| formula | space group | case | method | remark | result |
|---|---|---|---|---|---|
| rhombohedral Bi6WO12 | R-3 | neutral oxygen vacancy defect, O-rich growth conditions | ML-r2SCAN | - | defect formation energy 3.37 eV |
| Al4Se3O3 | Cm | (010) surface | an ML model of the study of adsorption in HSE06+D4 (starting from r2SCAN's structures) | - | adsorption energy of S by HSE06+D4 -0.48 eV |
| tetragonal SrAg2SiS4 | I-4 | - | ML-r2SCAN+rVV10 | without LO-TO splitting | top optical phonon 505 cm⁻¹ |
| trigonal SnMoSe5 | P3m1 | - | ML-r2SCAN | - | mean linear thermal expansion at 300 K 11.3 ppm/K |
| ZrN(100) contact to monolayer PtS2 | - | - | ML-r2SCAN+rVV10 | - | unrelaxed work of separation 2.12 J/m² |
| Y(SH)S | P21/m | - | an ML model of a calculation of effective masses (r2SCAN on HSE06+D3's structure, without spin-orbit coupling) | - | mean hole mass 0.79 mₑ |
| RuSi | P213 | B on Si's site | ML-DD-RSH-CAM | further charges may be stable | transition level above valence band (0/-1) 0.00 eV |
| ZrAl2Si | I-4m2 | - | ML-r2SCAN | - | estimated band gap 0.00 eV |
| amorphous Ga30Co38B15Ta17 | - | - | ML-r2SCAN | a learned potential made the glass | formation energy -0.09 eV/atom |
| amorphous Ga16Si8S76 | - | - | an ML model of a learned potential | - | density 2.29 g/cm³ |
| amorphous SiO2/HfO2 stack with an oxide layer whose cations are 75% tin and 25% tantalum | - | - | ML-r2SCAN | a learned potential made the glass; this method failed a lab check; the HfO2 is largely crystalline | threshold shift -0.092 V |
| rhombohedral Si2CO2 | R3m | - | ML-HSE06 | - | static permittivity 6.09 |